Rough figures, taken from calculations and perturbed at random.

Here the segregation energy per defect for the Ru (11-22) GB + O interstitial (site #3) is given by approximate r2SCAN (Ansatz, on a learned potential's structure, coarse mesh) as about -0.26 eV.
Approximate r2SCAN meta-GGA | a nearest-neighbor Al(Sn)–Al(Sn) pair in rutile tin(IV) oxide | binding energy (positive if they attract) (Al_Sn(-1) + Al_Sn(0) → Al_Sn–Al_Sn(-1)) | 0.04 eV
Note that the approximate HSE06 hybrid DFT conduction band offset (GaAs less Ge) for the interface of GaAs on Ge(110) is 0.12 eV.
[approximate r2SCAN+rVV10 with HSE06 band edges] The conduction offset (film less substrate) for R-3m Ba3P2O8(01-15) on Cm AlGa3N4(010) [wurtzite (11-20)] is about 0.69 eV.
Within the approximate HSE06 (Ansatz, on a learned potential's structure, coarse mesh) approximation, the segregation energy per defect for a Ru (20-21) grain boundary with interstitial S at site 1 and substitutional O at the loose site takes the value -1.6 eV.
